These calculated values have been blurred a little, so none is exact

approximate HSE06 run on monoclinic HfO2 (P21/c), C occupying one O site and substitutional Ba on the Hf site on neighbouring sites (remark: the host may rearrange around Ba_Hf–C_O(+6); Ba_Hf–C_O(+6) may not be converged; the host may rearrange around Ba_Hf(0); the host may rearrange around C_O(+6); C_O(+6) may not be converged) finished: binding energy (positive if they attract) (Ba_Hf(0) + C_O(+6) → Ba_Hf–C_O(+6)) = 1.73 eV